{"formula": "Cs10TaSbS8Cl4", "sg": "Imm2, orthorhombic", "xc": "ML-HSEsol", "predicted band gap [eV]": 3.26}
{"formula": "Ni2FeO3", "sg": "C2/m", "xc": "ML-HSE06", "predicted band gap [eV]": 2.69}
{"formula": "PbGa2O4", "sg": "Ama2, orthorhombic", "xc": "ML-GW (G0W0 from r²SCAN)", "predicted band gap [eV]": 5.60}
{"formula": "Sr9La3Hf6IrO28", "sg": "P-1, triclinic", "xc": "ML-HSE06", "predicted band gap [eV]": 1.80}
{"formula": "CuTmTe2", "sg": "I-42d, tetragonal", "xc": "ML-HSE06", "remark": "4f levels left out", "predicted band gap [eV]": 1.80}
{"formula": "Ba3YZr2Ru3O17", "sg": "R-3m, rhombohedral", "xc": "ML-HSE06", "predicted band gap [eV]": 0.00}
{"formula": "Ba3Mn2O7", "sg": "I4/mmm", "xc": "ML-HSE06", "predicted band gap [eV]": 1.92}
{"formula": "Nb2GaC", "sg": "C2/m, monoclinic", "xc": "ML-HSE06", "predicted band gap [eV]": 0.00}
{"formula": "Li4ZrCd2SnO8", "sg": "R3, rhombohedral", "xc": "ML-HSE06", "predicted band gap [eV]": 4.03}
{"formula": "FeZnCo2O6", "sg": "Pnma, orthorhombic", "xc": "ML-HSE06", "predicted band gap [eV]": 1.83}
{"formula": "K3GdP2S8", "sg": "C2/c, monoclinic", "xc": "ML-HSE06", "predicted band gap [eV]": 3.35}
{"formula": "BaNb2N4", "sg": "P21/m", "xc": "ML-HSE06", "predicted band gap [eV]": 2.30}
{"formula": "LuNpO4", "sg": "C2/c, monoclinic", "xc": "ML-HSE06", "predicted band gap [eV]": 2.76}
{"formula": "LaAuOSe", "sg": "P4bm, tetragonal", "xc": "ML-HSE06", "predicted band gap [eV]": 1.90}
{"formula": "InTi3N5", "sg": "P2/m", "xc": "ML-HSE06", "predicted band gap [eV]": 0.92}
{"formula": "KMoTeO6", "sg": "P-31c", "xc": "ML-PBE0", "predicted band gap [eV]": 2.62}